largely disordered ReTl/HfO2 interface by ML-r2SCAN (remark: a learned potential made the glass; this method failed a lab check) → effective work function of the metal on the dielectric 4.07 eV